{"formula": "Ca2YSbO6", "sg": "P21/c", "case": "C on O's site, in the growth that favours it most", "xc": "ML-r²SCAN with HSE06 band edges", "remark": "further charges may be stable", "charge-state -1 formation energy (EF at the VB maximum) [eV]": 9.67}
{"formula": "YAlP2O8", "sg": "I-4m2", "xc": "ML-r²SCAN", "estimated direct band gap deformation potential ∂Eg,dir/∂ln V [eV]": -7.72}
{"formula": "Hf2GeS6", "sg": "C2/m", "xc": "ML-r²SCAN+rVV10", "F_vib(50 K) [meV per atom]": 39.9}
{"formula": "CsBi3S5", "sg": "Pnma", "case": "at 300 K", "xc": "ML-r²SCAN+rVV10", "phonon thermal conductivity for a grain size of 100 nm [W m-1 K-1]": 0.65}
{"formula": "HgMgTe2", "sg": "C2/c", "xc": "ML-r²SCAN shifted to the HSE06 gap + SOC", "nc(589 nm)": 3.76}
{"formula": "Sc2CuLiSe4", "sg": "Pm", "xc": "ML-r²SCAN+rVV10 and r²SCAN", "largest effective transverse piezoelectric coefficient of a clamped film [C/m2]": 0.345}
{"formula": "Fm-3m Ir(110) on P-3m1 La2O2Se(0001), fit 3", "xc": "ML-r²SCAN+rVV10 with HSE06 band edges", "remark": "this method failed a lab check", "p-SBH [eV]": 1.44}
{"formula": "Sc6CuS5", "sg": "C2/m", "xc": "ML-r²SCAN+rVV10", "⟨ωph⟩ [1/cm]": 226}